monolayer tungsten disulfide/copper(111) by ML-r2SCAN+rVV10 → unrelaxed W_sep 0.8 J m-2
Pt (Fm-3m), dilute Sb solute by ML-r2SCAN → dissolution energy from the elemental solute -0.6 eV
β-In0.5Al0.5GaO3/β-Ga0.75Al1.25O3 heterojunction, pseudomorphic on β-In0.25Ga1.75O3(−201) by an ML model of a dielectric-dependent hybrid + SOC (remark: this method failed a lab check) → valence band step from the second layer to the first layer 0.6 eV
SiO2/HfO2 (amorphous, oxide dipole layer with Eu/Th = 50/50) by ML-r2SCAN (remark: a learned potential made the glass; this method failed a lab check; the HfO2 is largely crystalline) → Vt shift -0.41 V
Zn3Al on an a-HfO2 substrate by ML-r2SCAN (remark: a learned potential made the glass; this method failed a lab check) → WF_eff 3.6 eV
Au4 Pd4 Sb1 (I4/mmm) by ML-r2SCAN → Drude plasma energy ħΩ_p 5.4 eV
O6 Ru1 Sb1 Y1 (P-31c), T = 300 K by ML-r2SCAN+U → lattice thermal conductivity κl in the absence of isotopic disorder 9 W/(m·K)
Mn2PCl2 (P21/c) by ML-r2SCAN (remark: without LO-TO splitting) → ω_max(Γ) 384 cm⁻¹